Properties predicted by machine learning for materials that may not exist.

| Formula | Symmetry | Functional | Vibrational free energy (298 K) [meV/atom] |
|---|---|---|---|
| HfTi$_{2}$ intermetallic | #139 | ML-r2SCAN meta-GGA | -29 |
| barium strontium cobalt telluride (Ba$_{10}$Sr$_{5}$Co$_{3}$Te$_{18}$) | #36 | ML-r2SCAN+rVV10 | -71 |